Estimated by a model fitted to DFT

Formula; Theory; Remark; Interfacial work of separation [J/m2]
hexagonal ZnS (10-10) [4H polytype]/cubic PbS (111) interface; estimated r2SCAN+rVV10; -; 0.33
Fm-3m AcH2(111) on Fm-3m LiI(100); estimated r2SCAN+rVV10; this method failed a lab check: work of separation; 0.46
α-Pt2Si (112)/hexagonal Pt2Ge (10-11) interface; estimated r2SCAN+rVV10; -; 2.84
rhombohedral PdCoO2 (0001)/orthorhombic GdAlO3 (110) interface; estimated r2SCAN+rVV10; this method failed a lab check: work of separation; 2.28
orthorhombic Pd3Te2 (021)/tetragonal CuAu (110) interface; estimated r2SCAN+rVV10; -; 2.06
rhombohedral Bi4Se3 (0001)/CsCl-type HoHg (100) interface; estimated r2SCAN+rVV10; -; 2.82
Pm-3m LiTl(110) on Fm-3m K2PtCl6(110); estimated r2SCAN+rVV10; this method failed a lab check: work of separation; 0.95
hexagonal ZrNi3 (0001)/cubic CoSi (111) interface; estimated r2SCAN+rVV10; -; 4.05